crystal, symmetry, theory, remark, result
Ti2SiPt9, P4/mmm, ML-r2SCAN meta-GGA, -, elastic constant (C13) 207 GPa
Cl3RbSr, "Pnma, No. 62", ML-r2SCAN+rVV10 and r2SCAN, -, mean longitudinal polar phonon 20 meV
AgBiS4Sn2, "P2/m, No. 10", ML-r2SCAN meta-GGA, -, interband ε2 (2 eV) 22
Br6CeNa2, "Fm-3m, No. 225", ML-r2SCAN meta-GGA, -, density 3.7 g/cm³
amorphous B67Si16Al14P3 oxide, -, ML-r2SCAN+rVV10, a learned potential made the glass, mean coordination of the cations 3.4
Co2FeNi2Si3, "Pn-3m, No. 224", ML-r2SCAN meta-GGA, -, largest atomic moment 1.8 μB
B4Ca2Pd3Ru2, "Fmmm, No. 69", ML-r2SCAN meta-GGA, -, density 7.1 g/cm³
Ag2GeMg, "P63/mmc, No. 194", ML-r2SCAN meta-GGA, -, Debye temperature 243 K
Ag2O6TeTi, "C2/c, No. 15", ML-r2SCAN+U, -, highest longitudinal phonon frequency at gamma 803 cm-1
LiHf17Hg4N24, P3m1, ML-r2SCAN meta-GGA, -, Young's modulus 165 GPa
LaPd3(100) [Pm-3m] with a Cr3C2(001) [Pnma] overlayer, -, ML-r2SCAN+rVV10, -, contact potential -0.1 eV
TcMgO2, R-3m, ML-r2SCAN meta-GGA, -, states at Fermi level 0.25 per eV per atom